Estimates for ideal, clean interfaces

[ML-estimated r2SCAN+rVV10] hexagonal C(0001) on a cubic SrO(100) substrate (remark: this method failed a lab check: work of separation): work of separation = 0.37 J/m^2
[ML-estimated r2SCAN+rVV10] tetragonal Cu2S(100) on a cubic SrF2(110) substrate: work of separation = 0.37 J/m^2
[ML-estimated r2SCAN+rVV10] cubic Mo3Si(100) on a tetragonal In(101) substrate: work of separation = 2.64 J/m^2
[ML-estimated r2SCAN+rVV10] Fd-3m PrPt2(111) on P6222 NbGe2(0001): work of separation = 3.09 J/m^2
[ML-estimated r2SCAN+rVV10] orthorhombic NiSi(001) on a cubic ErAs(100) substrate: work of separation = 1.71 J/m^2
[ML-estimated r2SCAN+rVV10] Tl(0001) on LiNbO3(11−20) (lithium niobate structure) (remark: this method failed a lab check: a work of adhesion's change between two substrates): work of separation = 0.41 J/m^2
[ML-estimated r2SCAN+rVV10] Fm-3m GdSb(100) on P42/mnm MgF2(110) (remark: this method failed a lab check: work of separation): work of separation = 0.91 J/m^2
[ML-estimated r2SCAN+rVV10] orthorhombic RuB2(110) on a cubic PrCd(110) substrate: work of separation = 3.22 J/m^2
[ML-estimated r2SCAN+rVV10] cubic ThRh3(111) on a tetragonal Ti3Ge(101) substrate: work of separation = 4.07 J/m^2
[ML-estimated r2SCAN+rVV10] cubic KH(100) on a cubic ZnSe(100) substrate: work of separation = 0.81 J/m^2
[ML-estimated r2SCAN+rVV10] cubic NdHg(111) on a tetragonal Na4OI2(001) substrate (remark: this method failed a lab check: work of separation): work of separation = 0.4 J/m^2
[ML-estimated r2SCAN+rVV10] tetragonal BiOF(001) on a monoclinic SrSiO3(11-1) substrate: work of separation = 0.48 J/m^2
[ML-estimated r2SCAN+rVV10] cubic V3Si(111) on a tetragonal Ca4Bi2O(001) substrate (remark: this method failed a lab check: work of separation): work of separation = 1.38 J/m^2
[ML-estimated r2SCAN+rVV10] orthorhombic Co2Si(100) on a cubic BaS(100) substrate (remark: this method failed a lab check: work of separation): work of separation = 1.57 J/m^2
[ML-estimated r2SCAN+rVV10] Im-3m Na(110) on P4/mmm CoPt(100): work of separation = 2.15 J/m^2
[ML-estimated r2SCAN+rVV10] cubic Cu3TaSe4(100) on a SiO2(001) (I-42d) substrate: work of separation = 0.71 J/m^2
[ML-estimated r2SCAN+rVV10] cubic ZrB12(110) on a cubic AlSb(110) substrate (remark: this method failed a lab check: work of separation): work of separation = 1.88 J/m^2
[ML-estimated r2SCAN+rVV10] I41/amd Sn(110) on Cmcm CaPtO3(010) (remark: this method failed a lab check: work of separation): work of separation = 2.86 J/m^2
[ML-estimated r2SCAN+rVV10] cubic Fe(100) on an orthorhombic YCuS2(100) substrate (remark: this method failed a lab check: work of separation): work of separation = 1.52 J/m^2
[ML-estimated r2SCAN+rVV10] hexagonal Pd2Ge(10-10) on a cubic CuCl(110) substrate (remark: this method failed a lab check: work of separation): work of separation = 1.01 J/m^2
[ML-estimated r2SCAN+rVV10] Fm-3m Li2S(111) on P-3c1 Mg4Nb2O9(0001): work of separation = 1.11 J/m^2
[ML-estimated r2SCAN+rVV10] hexagonal TaSi2(0001) on a trigonal PtS2(0001) substrate (remark: this method failed a lab check: work of separation): work of separation = 1.14 J/m^2
[ML-estimated r2SCAN+rVV10] tetragonal MoB(001) on a tetragonal MoSi2(101) substrate: work of separation = 3.62 J/m^2
[ML-estimated r2SCAN+rVV10] tetragonal TiH2(112) on a hexagonal Cr2AlC(10-10) substrate: work of separation = 1.75 J/m^2